Q: What does ML-DFT-r2SCAN give for the (210) surface of Cd3MgO4 (Pmn21)?
A: The ionization potential (IP) is 5.83 eV.

Task: estimate the ML-r²SCAN+rVV10 result for Y(0001) on Zr-ended SrZrO3(010) (orthorhombic perovskite structure) (remark: this method failed a lab check).
Answer: separation work 2.00 J/m2